HfO8Sr3Zn3 (C2/c, monoclinic) by ML-r²SCAN -> formation energy -2.60 eV per atom
Ca4Mg5Y (P4/mmm, tetragonal), (101) surface by ML-r²SCAN -> work function 3.06 eV